Machine-learning estimates, not calculations

At the estimated r2SCAN+rVV10 level, the Ta₂N(0001) [P-31m]/ZrCl₂(0001) [R3m] interface (remark: this method failed a lab check: work of separation) shows a separation work of 0.3 J/m². According to estimated r2SCAN+rVV10, the Ag(100) [Fm-3m]/PaAs(100) [Fm-3m] interface has a separation work of 1.8 J/m². At the estimated r2SCAN+rVV10 level, the ScNiBi(110) [F-43m]/RbSmO₂(10-14) [R-3m] interface shows a separation work of 1 J/m². At the estimated r2SCAN+rVV10 level, the CuTe(001) [Pmmn]/SrWO₄(001) [I4₁/a] interface (remark: this method failed a lab check: work of separation) shows a separation work of 0.3 J/m².